The ML-estimated band gap of Y<sub>2</sub>MgMnO<sub>6</sub> lies near 2.9 eV.
ZrGe<sub>0.99</sub>Si<sub>0.01</sub>O<sub>4</sub> is described by an ML-estimated band gap of 5.52 eV.
Ca<sub>6</sub>Ga<sub>2</sub>SiSn<sub>4</sub>S<sub>18</sub> | ML-estimated E_g | 2.52 electron-volts
Recall that the ML-estimated band gap of BP<sub>0.85</sub>N<sub>0.15</sub> is 2.11 electronvolts.
The ML-estimated band-gap energy exhibited by Eu<sub>1.007</sub>Te<sub>0.9261</sub>S<sub>0.0189</sub>Sb<sub>0.049</sub> is 1.94 electron volts.
Just to confirm, the room-temperature ML-estimated fundamental band gap of Zn<sub>0.1</sub>Cd<sub>0.9</sub>Se is 1.98 electron-volts.
At room temperature, Na<sub>5</sub>ScCr<sub>4</sub>O<sub>16</sub> has an ML-estimated band gap of 2.7 electron-volts.
Property summary for CdGa<sub>4</sub>P<sub>4</sub>S: ML-estimated band-gap energy, 2.0 eV.